| formula | symmetry | case | functional | remark | result |
|---|---|---|---|---|---|
| monoclinic ZnMg3Mo4N8 | Pm, #6 | - | ML-r²SCAN | - | formation energy per atom -0.80 eV per atom |
| Zn0.6875Mg0.3125S0.125Se0.875/AlAsSb (12.5% Sb) heterostructure, strained to GaAs (001) | - | - | ML-HSE06+SOC | this method failed a lab check | E_v(Zn0.6875Mg0.3125S0.125Se0.875) - E_v(AlAs0.875Sb0.125) -1.11 eV |
| orthorhombic Cs10YbSn12 | Cmce, #64 | - | ML-r²SCAN | - | shear modulus μ 5.6 GPa |
| cubic ordered In0.75Ga0.25As | P-43m, #215 | Si_{Ga} defect, growth conditions giving the lowest defect formation energy | ML-r2SCAN+rVV10 with HSE06 band edges | further charges may be stable | E_form (E_F at midgap) -0.01 eV |
| ZnAlInOx glass (Zn:Al:In = 85:10:5) | - | - | ML-r²SCAN | a learned potential made the glass | ε(0) 11.9 |
| HfGe3O8 | Pc | - | ML-HSE06 | - | estimated VBM–CBM gap 4.55 eV |
| rhombohedral ZnZrO3 | R3c, #161 | Al_{Zn} defect | ML-HSE06 | further charges may be stable | ε(+/0) − E_v 4.95 eV |
| rhombohedral Ba6SrGa2H10I8 | R3, #146 | - | ML-HSE06 | - | estimated VBM–CBM gap 3.60 eV |
| trigonal HfCo4C4 | P-3m1, #164 | diffusion of interstitial cobalt, path: the easiest | ML-r2SCAN on a learned potential's paths | - | migration energy barrier 1.25 eV |
| c-BN(001)/TiIr3 interface | - | - | ML-r2SCAN with HSE06 band edges | this method failed a lab check | n-SBH 3.70 eV |
| orthorhombic Mg6Rh5Pd | Cmmm, #65 | - | ML-HSE06 | - | estimated VBM–CBM gap 0.00 eV |
| tetragonal K2HgGeTe4 | I-42m, #121 | (100) face | ML-r²SCAN | - | E_vac − E_VBM 5.41 eV |
| orthorhombic La3InS6 | P2_12_12, #18 | - | ML-r²SCAN | - | κ_L (avg., isotopically pure, 300 K, r2SCAN-BTE) 1.58 W/m·K |
| monoclinic C7H7BrO | P2_1, #4 | - | ML-r2SCAN+rVV10 | - | effective hole mass 6.1 m0 |
| SiO2/HfO2 (amorphous, oxide dipole layer with Y/Tl = 75/25) | - | - | ML-r²SCAN | a learned potential made the glass; this method failed a lab check; the HfO2 is largely crystalline | threshold-voltage change (ΔV_TH) -0.619 V |
| Mg(10-10)/single-layer antimonene contact | - | - | ML-r2SCAN+rVV10 with HSE06 band edges | this method failed a lab check | n-SBH 0.65 eV |